Learned estimates of DFT results for materials that may not exist:

Calculations on amorphous As89Sr11 oxynitride with 22% N with an ML model of a learned potential yield a density of 4.05 g/cm³. With an ML model of a learned potential, we obtain for amorphous Ge36Si10Sb54 a density of 5.28 g/cm³.